These calculated values have been blurred a little, so none is exact

[approximate r2SCAN] Sc2O3, Sn on interstitial sites carrying total charge +4, bixbyite: migration enthalpy (in all three dimensions) = 2.34 eV
[approximate r2SCAN] GaAs (F-43m), Cl in interstitial configuration in charge state +1, zinc-blende: migration enthalpy (in all three dimensions) = 1.52 eV